At the ML-r²SCAN level, tetragonal AlDy₂Ni₂ (space group P4/mmm) shows an E_form of -0.50 eV atom⁻¹. According to ML-r²SCAN, cubic B₆Mn₂₆Pd₄PtW₂ (space group F4̄3m) has a plasma frequency ω_p of 1.21 eV. According to ML-r2SCAN+D3, melt-quenched amorphous Sb₀.₃Se₀.₅₅S₀.₁₅ (remark: a learned potential made the glass) has a per-atom formation energy of -0.10 eV atom⁻¹. According to ML-r2SCAN+rVV10 with HSE06 band edges, a film of CsCl-type NdCd(100) on triclinic Fe₃Al₂Si₃(001) (remark: this method failed a lab check; 4f levels left out) has an electron injection barrier of 0.85 eV. At the ML-r2SCAN with HSE06 band edges level, an aluminum substitutional on germanium in monoclinic As₃Ge₂PZn₂ (space group C2) (in the growth environment that most promotes this defect) (remark: further charges may be stable) shows a defect formation energy at mid-gap of -0.14 eV. According to ML-r2SCAN+rVV10, monoclinic Br₃In₂Tl (space group P2₁/m) (remark: without LO-TO splitting) has a highest phonon wavenumber at q = 0 (without LO–TO splitting) of 143 cm⁻¹. According to ML-r2SCAN+rVV10, the orthorhombic AlCl₄I₃(111) surface (space group Pmn2₁) has a surface energy γ of 0.13 J/m². At the ML-r²SCAN level, orthorhombic H₃NaO₅Se (space group Pna2₁) (remark: without LO-TO splitting) shows a highest phonon wavenumber at q = 0 (without LO–TO splitting) of 3363 cm⁻¹. According to ML-r2SCAN+rVV10 with HSE06 band edges, α-CdP₂(100) covered by trigonal SiO₂(101̄0) has a hole barrier from SiO₂ into CdP₂ of -3.37 eV. At the ML-r2SCAN+rVV10 on a learned potential's paths level, silicon vacancy hopping in monoclinic BaCuP₃Si₂ (space group P2₁/m) (ion charge: 2, path: the easiest) shows a migration energy of 1.03 eV. At the ML-r²SCAN level, the orthorhombic Ga₁₉La₁₃Sn₂(010) surface (space group Cmcm) shows a surface energy γ of 0.69 J/m². At the ML-r²SCAN level, amorphous Hf80Si20 oxide (remark: a learned potential made the glass) shows a total dielectric constant (electronic + ionic) of 15.1. At the ML-r²SCAN level, the orthorhombic O₄PbZr(201) surface (space group P2₁2₁2) shows an ionisation energy of 6.90 eV. At the ML-r²SCAN level, the Au₃Ga–amorphous Al₂O₃ interface (remark: a learned potential made the glass) shows an unrelaxed work of separation of 0.84 J/m². At the ML-HSE06 with spin–orbit coupling level, the Zn₀.₈₇₅Cd₀.₁₂₅O–Al₀.₇₅In₀.₂₅N heterointerface, coherently strained to (0001)-oriented GaN (remark: this method failed a lab check) shows a hole barrier from Cd₀.₁₂₅Zn₀.₈₇₅O into In₀.₂₅Al₀.₇₅N of 0.35 eV. At the ML-r2SCAN with HSE06 band edges level, a native lutetium interstitial in monoclinic LuO₆Sr₂V (space group P2₁) (in the growth environment that most promotes this defect) (remark: further charges may be stable) shows a defect formation energy at mid-gap of 1.20 eV. At the ML-r2SCAN+rVV10 level, the ML α-In₂Se₃ (tetrahedral In down)/Pb(100) interface shows an unrelaxed work of separation W_sep of 0.28 J/m². At the ML-r²SCAN level, AuSb2 on Si(001), with segregated Ge shows a specific interface energy γ_i of 0.69 J/m². According to ML-r²SCAN, PtZn on InGaAs2(110) has a specific interface energy γ_i of 0.81 J/m². According to ML-HSE06 on a learned potential's paths, magnesium vacancy hopping in hexagonal MgO₁₁Ta₄ (space group P6₃22) (ion charge: 2, path: the easiest) has a migration energy of 1.63 eV. At the ML-r²SCAN level, cubic Fe₃GaNb₃Ni (space group Pm3̄) shows a shear modulus of 83 GPa. According to ML-r²SCAN, Y6PtS5 (space group P-3c1) has a shear modulus of 48.0 GPa. According to ML-r²SCAN, the dilute limit of Si doping in face-centered cubic Ag has a dissolution energy from the elemental solute of 0.88 eV. According to ML-r2SCAN+rVV10, Mo(110) on TiSi2(010) (C54 structure) (remark: this method failed a lab check) has an interfacial work of separation of 4.31 J/m².